1. HgCu4O5 (C2/m), (31-2) surface: ML-r²SCAN+U estimated E_gap at the surface 0.4 eV
2. Ra2NaIO6 (Fm-3m, #225): ML-r2SCAN bulk modulus 81 GPa